Machine-learning estimates, not calculations

Calculations on Fm-3m Yb(110) on Fdd2 Y3Ge5(001) with ML-predicted r2SCAN+rVV10 yield a work per unit area to separate the interface into two free surfaces of 2.19 J/m². With ML-predicted r2SCAN+rVV10, we obtain for a film of tetragonal FePt(001) on tetragonal Zr5Te4(110) a work per unit area to separate the interface into two free surfaces of 2.09 J/m². Calculations on a film of cubic MgPd(110) on triclinic CaGe2O5(010) with ML-predicted r2SCAN+rVV10 (remark: this method failed a lab check: work of separation) yield a work per unit area to separate the interface into two free surfaces of 0.92 J/m². With ML-predicted r2SCAN+rVV10, we obtain for a film of hexagonal ScB2(0001) on perovskite YScO3(100) (remark: this method failed a lab check: work of separation) a work per unit area to separate the interface into two free surfaces of 2.23 J/m². With ML-predicted r2SCAN+rVV10, we obtain for Pnma ZrPtGe(001) on P41212 Ti5Si4(001) a work per unit area to separate the interface into two free surfaces of 3.83 J/m². Calculations on VC(110) with a Rh(111) overlayer with ML-predicted r2SCAN+rVV10 (remark: this method has passed no lab check, and failed one on pairs that react) yield a reversible work per unit area to separate the interface into two free surfaces of 5.05 J/m². With ML-predicted r2SCAN+rVV10, we obtain for YSi(010) with a Rh(111) overlayer (remark: this method has passed no lab check, and failed one on pairs that react) a reversible work per unit area to separate the interface into two free surfaces of 3.48 J/m². Calculations on a film of tetragonal Hf2Ge(101) on 413 MAX phase AlTi4N3(0001) with ML-predicted r2SCAN+rVV10 yield a work per unit area to separate the interface into two free surfaces of 3.78 J/m². Calculations on polar orthorhombic hafnia-type ZrO2(210) with an Au(111) overlayer with ML-predicted r2SCAN+rVV10 (remark: this method failed a lab check: a work of adhesion's change between two substrates) yield a reversible work per unit area to separate the interface into two free surfaces of 0.87 J/m². With ML-predicted r2SCAN+rVV10, we obtain for a film of tetragonal BaTiO3(100) on tetragonal ZnGa2Te4(100) a work per unit area to separate the interface into two free surfaces of 0.41 J/m². With ML-predicted r2SCAN+rVV10, we obtain for a film of cubic ZrN(100) on cubic BaNbO3(100) a work per unit area to separate the interface into two free surfaces of 1.68 J/m². With ML-predicted r2SCAN+rVV10, we obtain for a film of B2 TiTc(100) on bcc W(110) a work per unit area to separate the interface into two free surfaces of 5.9 J/m². With ML-predicted r2SCAN+rVV10, we obtain for a film of stannite Cu2CdGeTe4(001) on rhombohedral RbLaO2(0001) a work per unit area to separate the interface into two free surfaces of 0.31 J/m². Calculations on P42/mnm IrO2(110) on F-43m SiC(110) with ML-predicted r2SCAN+rVV10 (remark: this method failed a lab check: work of separation) yield a work per unit area to separate the interface into two free surfaces of 3.56 J/m². Calculations on a film of tetragonal WB(001) on hexagonal MoC(10-10) with ML-predicted r2SCAN+rVV10 yield a work per unit area to separate the interface into two free surfaces of 4.92 J/m². Calculations on a film of trigonal Sc2C(01-11) on hexagonal Mg(0001) with ML-predicted r2SCAN+rVV10 yield a work per unit area to separate the interface into two free surfaces of 1.52 J/m². With ML-predicted r2SCAN+rVV10, we obtain for a film of orthorhombic PtSi(011) on fcc Pb(100) a work per unit area to separate the interface into two free surfaces of 1.34 J/m². With ML-predicted r2SCAN+rVV10, we obtain for a film of orthorhombic PtSi(101) on cubic Na2S(111) (remark: this method failed a lab check: work of separation) a work per unit area to separate the interface into two free surfaces of 0.66 J/m². Calculations on a film of monoclinic Zn2V2O7(110) on fluorite CaF2(111) with ML-predicted r2SCAN+rVV10 yield a work per unit area to separate the interface into two free surfaces of 0.71 J/m². With ML-predicted r2SCAN+rVV10, we obtain for a film of α-Pt2Si(101) on orthorhombic BeSiN2(010) (remark: this method failed a lab check: work of separation) a work per unit area to separate the interface into two free surfaces of 1.77 J/m². Calculations on a film of α-Pt2Si(112) on monoclinic TiO(201) with ML-predicted r2SCAN+rVV10 yield a work per unit area to separate the interface into two free surfaces of 2.86 J/m². Calculations on C2221 Y3TaO7(100) on F-43m AlP(110) with ML-predicted r2SCAN+rVV10 yield a work per unit area to separate the interface into two free surfaces of 1.32 J/m². With ML-predicted r2SCAN+rVV10, we obtain for P63/mmc Ti2AlN(0001) on P63/mmc Tb(10-10) a work per unit area to separate the interface into two free surfaces of 2.82 J/m². Calculations on MgB2(10−11) with an Ir(111) overlayer with ML-predicted r2SCAN+rVV10 (remark: this method has passed no lab check, and failed one on pairs that react) yield a reversible work per unit area to separate the interface into two free surfaces of 3.91 J/m².